Estimates from a network trained on simulations for real and hypothetical materials (not simulated directly).

With an ML model of a dielectric-dependent hybrid + SOC, we obtain for the Sr0.5Pb0.5SnO3/Ba0.5Ca0.5Sn0.75Ti0.25O3 heterojunction on Ba0.5Sr0.5Hf0.75Ti0.25O3(001) (remark: this method failed a lab check) a valence-band offset (Sr0.5Pb0.5SnO3 minus Ba0.5Ca0.5Sn0.75Ti0.25O3) of 0.82 eV.

With an ML model of a dielectric-dependent hybrid + SOC, we obtain for the BaTiO3/La0.5Y0.5InO3 heterojunction on Sr0.5Ca0.5ZrO3(001) (remark: this method failed a lab check) a valence-band offset (BaTiO3 minus La0.5Y0.5InO3) of 0.29 eV.

With an ML model of a dielectric-dependent hybrid + SOC, we obtain for the SrGeO3/NaSbO3 heterojunction on SrTiO3(001) (remark: this method failed a lab check) a valence-band offset (SrGeO3 minus NaSbO3) of 0.94 eV.

Calculations on the SrHf0.5Sn0.5O3/SrZr0.75Sn0.25O3 heterojunction on KTaO3(001) with an ML model of a dielectric-dependent hybrid + SOC (remark: this method failed a lab check) yield a valence-band offset (SrHf0.5Sn0.5O3 minus SrZr0.75Sn0.25O3) of -0.11 eV.

Calculations on the PbTiO3/PbZr0.75Sn0.25O3 heterojunction on Sr0.5Pb0.5TiO3(001) with an ML model of a dielectric-dependent hybrid + SOC (remark: this method failed a lab check) yield a valence-band offset (PbTiO3 minus PbZr0.75Sn0.25O3) of 0.28 eV.

Calculations on the K0.5Na0.5SbO3/KNbO3 heterojunction on NdScO3(001) with an ML model of a dielectric-dependent hybrid + SOC (remark: this method failed a lab check) yield a valence-band offset (K0.5Na0.5SbO3 minus KNbO3) of -0.45 eV.

With an ML model of a dielectric-dependent hybrid + SOC, we obtain for the β-(Al0.375Ga0.625)2O3/β-AlIn0.5Ga0.5O3 heterojunction on β-Al0.25Ga1.75O3(010) (remark: this method failed a lab check) a valence-band offset (β-Al0.75Ga1.25O3 minus β-AlIn0.5Ga0.5O3) of 0.05 eV.

With an ML model of a dielectric-dependent hybrid + SOC, we obtain for AgNbO3/CaHf0.25Sn0.75O3 on Ba0.5Pb0.5TiO3(001) (remark: this method failed a lab check) a valence-band offset (AgNbO3 minus CaHf0.25Sn0.75O3) of 1.45 eV.

Calculations on the Ca0.5Pb0.5Zr0.5Ge0.5O3/PbSn0.25Ti0.75O3 heterojunction on AgTaO3(001) with an ML model of a dielectric-dependent hybrid + SOC (remark: this method failed a lab check) yield a valence-band offset (Ca0.5Pb0.5Zr0.5Ge0.5O3 minus PbSn0.25Ti0.75O3) of 0.03 eV.

Calculations on β-Al0.25In0.5Ga1.25O3/β-Al0.75Ga1.25O3 on β-Ga2O3(−201) with an ML model of a dielectric-dependent hybrid + SOC (remark: this method failed a lab check) yield a valence-band offset (β-Al0.25In0.5Ga1.25O3 minus β-Al0.75Ga1.25O3) of 0.47 eV.

Calculations on K0.5Na0.5TaO3/BiScO3 on Ba0.5Pb0.5Zr0.5Ge0.5O3(001) with an ML model of a dielectric-dependent hybrid + SOC (remark: this method failed a lab check) yield a valence-band offset (K0.5Na0.5TaO3 minus BiScO3) of -0.71 eV.

With an ML model of a dielectric-dependent hybrid + SOC, we obtain for the KSbO3/KNbO3 heterojunction on KTa0.5Nb0.5O3(001) (remark: this method failed a lab check) a valence-band offset (KSbO3 minus KNbO3) of -0.29 eV.

With an ML model of a dielectric-dependent hybrid + SOC, we obtain for the SrSn0.5Ti0.5O3/KTaO3 heterojunction on LaGaO3(001) (remark: this method failed a lab check) a valence-band offset (SrSn0.5Ti0.5O3 minus KTaO3) of -0.08 eV.

With an ML model of a dielectric-dependent hybrid + SOC, we obtain for the β-(Al0.25Ga0.75)2O3/β-Al0.5In0.25Ga1.25O3 heterojunction on β-Al1.5In0.5O3(−201) (remark: this method failed a lab check) a valence-band offset (β-Al0.5Ga1.5O3 minus β-Al0.5In0.25Ga1.25O3) of -0.17 eV.

With an ML model of a dielectric-dependent hybrid + SOC, we obtain for the KNbO3/PbTiO3 heterojunction on SrZr0.5Sn0.5O3(001) (remark: this method failed a lab check) a valence-band offset (KNbO3 minus PbTiO3) of -0.73 eV.

With an ML model of a dielectric-dependent hybrid + SOC, we obtain for the β-(Al0.125Ga0.875)2O3/β-Al1.25In0.25Ga0.5O3 heterojunction on β-AlGaO3(010) (remark: this method failed a lab check) a valence-band offset (β-Al0.25Ga1.75O3 minus β-Al1.25In0.25Ga0.5O3) of 0.17 eV.